Predictions of a model fitted to DFT for materials that may not exist (not calculations).

When the ZnLi₄N₂ (2 1 1) surface in Immm (from the bulk band edges) is calculated with ML-r2SCAN, the ionization energy is 3.20 eV.